Output of a DFT surrogate (not first-principles results):

When trigonal Cd2GeTe4 in P-3m1 is calculated with ML-r2SCANh (remark: without LO-TO splitting), the highest phonon wavenumber at q = 0 (without LO–TO splitting) is 209 1/cm.

When cubic Cl6Rb2Ti in Fm-3m is calculated with ML-r2SCAN+rVV10 (remark: without LO-TO splitting), the highest phonon wavenumber at q = 0 (without LO–TO splitting) is 345 1/cm.

When orthorhombic CoO4S in Pca21 is calculated with ML-r2SCAN (remark: without LO-TO splitting), the highest phonon wavenumber at q = 0 (without LO–TO splitting) is 1229 1/cm.

When orthorhombic As2Pd3 in Cmcm is calculated with ML-r2SCAN (remark: without LO-TO splitting), the highest phonon wavenumber at q = 0 (without LO–TO splitting) is 231 1/cm.

When CaZnSe2 in P-4m2 is calculated with ML-r2SCAN+rVV10 (remark: without LO-TO splitting), the highest phonon wavenumber at q = 0 (without LO–TO splitting) is 252 1/cm.

When monoclinic CrNi2S6 in C2/m is calculated with ML-r2SCAN+rVV10 (remark: without LO-TO splitting), the highest phonon wavenumber at q = 0 (without LO–TO splitting) is 394 1/cm.

When hexagonal Ba2Mn4O11Y2 in P-6 is calculated with ML-r2SCAN+U (remark: without LO-TO splitting), the highest phonon wavenumber at q = 0 (without LO–TO splitting) is 673 1/cm.

We ran ML-r2SCAN on monoclinic PSc4SeTe2 in P2/m (remark: without LO-TO splitting) and found that its highest phonon wavenumber at q = 0 (without LO–TO splitting) is 313 1/cm.

When triclinic BaFe2PtS6Tl2 in P1 is calculated with ML-r2SCAN (remark: without LO-TO splitting), the highest phonon wavenumber at q = 0 (without LO–TO splitting) is 390 1/cm.

When GaCuO in I4/mmm is calculated with ML-r2SCAN (remark: without LO-TO splitting), the highest phonon wavenumber at q = 0 (without LO–TO splitting) is 612 1/cm.

When orthorhombic Cu7O13SrV2 in Amm2 is calculated with ML-r2SCAN+U (remark: without LO-TO splitting), the highest phonon wavenumber at q = 0 (without LO–TO splitting) is 870 1/cm.

We ran ML-r2SCANh on triclinic Cr2Ho2O7 in P1 (remark: without LO-TO splitting) and found that its highest phonon wavenumber at q = 0 (without LO–TO splitting) is 762 1/cm.